BeCdSn2As4 in I-4, C_{As} center by ML-DD-RSH-CAM (remark: further charges may be stable) => transition level above valence band (0/-1) 0.0 eV
CdAlSbS in R3m, Ta_{Al} center by ML-HSE06 hybrid DFT (remark: further charges may be stable) => transition level above valence band (0/-1) 1.2 eV